Estimated by a model fitted to DFT

With surrogate r²SCAN, we obtain for V_Zr-mediated Fe_Zr diffusion in tetragonal ZrO2 (charge state 0) a migration barrier of 3.36 eV.